A fitted model's guesses for possibly hypothetical materials

[ML-r2SCAN+rVV10] P63/mmc TaS2(0001) on I4/mmm Ba2ZrO4(001) (remark: this method failed a lab check): W_sep = 0.54 J/m²
[ML-r2SCAN+rVV10] CuAl (11-2) (C2/m) deposited on ZrS3 (001) (P2_1/m) (remark: this method failed a lab check): W_sep = 1.19 J/m²
[ML-r2SCAN+rVV10] Fm-3m Cu(100) on Cmce BaB2Se6(001) (remark: this method failed a lab check): W_sep = 1.07 J/m²
[ML-r2SCAN+rVV10] RbErS2 (10-14) (R-3m) deposited on Li3Sb (100) (Fm-3m) (remark: this method failed a lab check): W_sep = 0.78 J/m²
[ML-r2SCAN+rVV10] Pd3S (110) (Cmcm) deposited on Si (100) (Fd-3m), coincidence cell 4 (remark: this method failed a lab check): W_sep = 3.20 J/m²
[ML-r2SCAN+rVV10] V2O5 (001) (P2_1/m) deposited on NdZn (111) (Pm-3m) (remark: this method failed a lab check): W_sep = 4.21 J/m²
[ML-r2SCAN+rVV10] Ca2SnO4 (010) (Pbam) deposited on SiO2 (100) (P4_12_12), coincidence cell 3 (remark: this method failed a lab check): W_sep = 2.97 J/m²
[ML-r2SCAN+rVV10] Al (111) (Fm-3m) deposited on Pd7Se4 (110) (P2_12_12) (remark: this method failed a lab check): W_sep = 3.02 J/m²